A fitted model's guesses for real and hypothetical materials (not simulated directly):

With ML-r2SCAN+rVV10, we obtain for Na1 Pt9 S29 Ta7 [Pbam] a rigidity modulus of 20.2 GPa.

With ML-DFT-r2SCAN, we obtain for Ba1 Cd1 Cu2 O4 [Cmcm] a rigidity modulus of 37.1 GPa.

Calculations on Cl5 Cu1 K2 [P4/mmm] with ML-DFT-r2SCAN yield a rigidity modulus of 7.8 GPa.

Calculations on Ag1 Ga1 Se2 [I4̄2d] with ML-r2SCAN+rVV10 yield a rigidity modulus of 16.4 GPa.

Calculations on C1 O4 Pt2 S8 Si3 [P1̄] with ML-r2SCAN+rVV10 yield a rigidity modulus of 10.4 GPa.

With ML-r2SCAN+rVV10, we obtain for Ho4 S2 Se1 [R3̄m] a rigidity modulus of 44.4 GPa.

With ML-DFT-r2SCAN, we obtain for ordered Ta₀.₅Nb₀.₅O₂ [I4₁/a] a rigidity modulus of 88 GPa.

Calculations on Gd2 Ge4 Ta3 [P2₁/c] with ML-DFT-r2SCAN yield a rigidity modulus of 91 GPa.

Calculations on Li1 O3 Pa1 [R3c] with ML-DFT-r2SCAN yield a rigidity modulus of 53 GPa.

With ML-DFT-r2SCAN, we obtain for La5 N6 Ni2 Sr1 [P4/mmm] a rigidity modulus of 58 GPa.

With ML-r2SCAN+rVV10, we obtain for Bi4 Cl20 Hg1 Li2 Pd1 [R3] a rigidity modulus of 8.3 GPa.

With ML-r2SCAN+rVV10, we obtain for La2 S4 Sn1 [I4̄2d] a rigidity modulus of 30.0 GPa.